Estimated by a model fitted to DFT

When V_Al-mediated Zn_Al diffusion in aluminum(III) oxide (Al2O3) (No. 167) (corundum, charge state -3) is calculated with ML-predicted r2SCAN, the migration barrier is 2.45 eV.

When nickel hopping between interstitial positions in carborundum (SiC) (No. 216) (3C, charge state +2) is calculated with ML-r2SCAN, the migration barrier is 2.75 eV.

We ran ML-predicted r2SCAN on beryllium hopping between interstitial positions in silicon(IV) oxide (SiO2) (No. 154) (α-quartz, charge state 0) and found that its migration barrier is 1.4 eV.

When V_Ti-mediated As_Ti diffusion in titanium(IV) oxide (TiO2) (No. 141) (anatase, charge state -3) is calculated with ML-r2SCAN, the migration barrier is 2.46 eV.

We ran estimated HSE06 on vanadium hopping between interstitial positions in tin(IV) oxide (SnO2) (No. 136) (rutile, charge state +1) and found that its migration barrier is 0.92 eV.

We ran surrogate r2SCAN on V_Te-mediated I_Te diffusion in zinc telluride (ZnTe) (No. 216) (zinc-blende, charge state +3) and found that its migration barrier is 1.52 eV.

We ran estimated HSE06 on zirconium hopping between interstitial positions in elemental silicon (Si) (No. 227) (diamond-cubic, charge state 0) and found that its migration barrier is 2.19 eV.

We ran estimated r2SCAN on Sn migration by the interstitial mechanism in Sc2O3 (Ia-3) (bixbyite, charge +4) and found that its migration barrier is 2.2 eV.